Machine-learning estimates, not calculations

crystal; method; remark; result
Pm-3n V3Si(111) on R-3m PtCoO2(0001); ML-predicted r²SCAN+rVV10; -; separation work 6.17 J m-2
hexagonal carbon(0001) on top of cubic boron phosphide (111)B; ML-predicted r²SCAN+rVV10; this method failed a lab check: work of separation; separation work 0.34 J m-2
Pbcn Mo2C(111) on P63/mmc PdTe(10-10); ML-predicted r²SCAN+rVV10; -; separation work 2.66 J m-2
hexagonal boron nitride (0001) on top of cubic indium arsenide (111)A; ML-predicted r²SCAN+rVV10; -; separation work 0.34 J m-2
tetragonal SrGa4(101) on top of cubic SrMg(100); ML-predicted r²SCAN+rVV10; -; separation work 1.88 J m-2
strontium(001)/TiAl-terminated Ti3AlC(001) interface; ML-predicted r²SCAN+rVV10; this method has passed no lab check, and failed one on pairs that react; ideal work of separation (W_sep) 1.32 J m-2
pyrite-type palladium diarsenide (100) on top of cubic vanadium nitride (100); ML-predicted r²SCAN+rVV10; -; separation work 1.69 J m-2
monoclinic Ni3Sn4(20-1) on top of hexagonal Nb3Se4(10-10); ML-predicted r²SCAN+rVV10; -; separation work 1.44 J m-2
hexagonal palladium silicide (11-21) on top of CsCl-type YbPd(111); ML-predicted r²SCAN+rVV10; -; separation work 2.78 J m-2
rhombohedral PdCoO2(0001) on top of tetragonal niobium arsenide (001); ML-predicted r²SCAN+rVV10; -; separation work 5.4 J m-2
rhombohedral lithium tantalate (11-20) on top of tetragonal calcium hydride chloride (001); ML-predicted r²SCAN+rVV10; -; separation work 0.44 J m-2
cubic tantalum nitride (100) on top of orthorhombic Pd3S(111); ML-predicted r²SCAN+rVV10; -; separation work 2.53 J m-2
hexagonal La10Si8O3(10-10) on top of titanium disilicide (010) [Cmcm]; ML-predicted r²SCAN+rVV10; -; separation work 2.2 J m-2
β-Mo2N(001) on top of rock-salt thorium monophosphide (100); ML-predicted r²SCAN+rVV10; -; separation work 2.71 J m-2
tantalum nitride (11-20) [P-6m2] on top of orthorhombic Ti9Se2(010); ML-predicted r²SCAN+rVV10; -; separation work 3.11 J m-2
cubic PtSn2(110) on top of body-centered tetragonal indium(110); ML-predicted r²SCAN+rVV10; -; separation work 1.2 J m-2
Os(0001) on LaB6(111) (calcium hexaboride structure); ML-predicted r²SCAN+rVV10; this method has passed no lab check, and failed one on pairs that react; ideal work of separation (W_sep) 3.18 J m-2
cubic scandium monoselenide (100) on top of CsCl-type NdHg(111); ML-predicted r²SCAN+rVV10; -; separation work 1.15 J m-2
cerium(111)/calcium fluoride (110) interface; ML-predicted r²SCAN+rVV10; this method failed a lab check: a work of adhesion's change between two substrates; ideal work of separation (W_sep) 0.95 J m-2
orthorhombic CaAg(010) on top of D03 LaMg3(111); ML-predicted r²SCAN+rVV10; -; separation work 1.38 J m-2
monoclinic Pd7Se2(001) on top of hexagonal SrPd5(10-10); ML-predicted r²SCAN+rVV10; -; separation work 2.71 J m-2
Pm-3n W(100) on Pm-3n Mo3Si(100); ML-predicted r²SCAN+rVV10; -; separation work 6.53 J m-2
R-3c Ti2O3(0001) on Pm-3m TbHg(100); ML-predicted r²SCAN+rVV10; -; separation work 2.87 J m-2
I-42d AgAlS2(101) on Pbca PdSe2(001); ML-predicted r²SCAN+rVV10; -; separation work 0.38 J m-2
Sn(100) on PtCoO2(11−20) (delafossite structure); ML-predicted r²SCAN+rVV10; this method has passed no lab check, and failed one on pairs that react; ideal work of separation (W_sep) 1.96 J m-2
cubic TiW(100) [bcc (100)] on top of cubic yttrium hexaboride (110); ML-predicted r²SCAN+rVV10; -; separation work 4.76 J m-2
titanium disilicide (111) [Fddd] on top of orthorhombic Li2PdO2(001); ML-predicted r²SCAN+rVV10; this method failed a lab check: work of separation; separation work 1.09 J m-2
Pnma GeSe(100) on R-3m KErTe2(0001); ML-predicted r²SCAN+rVV10; -; separation work 0.32 J m-2
orthorhombic palladium monosilicide (111) on top of δ-NbN(100); ML-predicted r²SCAN+rVV10; -; separation work 1.8 J m-2
lead(111)/zirconium monosilicide (111) interface; ML-predicted r²SCAN+rVV10; this method has passed no lab check, and failed one on pairs that react; ideal work of separation (W_sep) 1.41 J m-2
tetragonal NbPd3(101) on top of rhombohedral RbSmSe2(10-14); ML-predicted r²SCAN+rVV10; this method failed a lab check: work of separation; separation work 1.79 J m-2
cubic hafnium dodecaboride (111) on top of cubic FeNi3(111); ML-predicted r²SCAN+rVV10; -; separation work 5.74 J m-2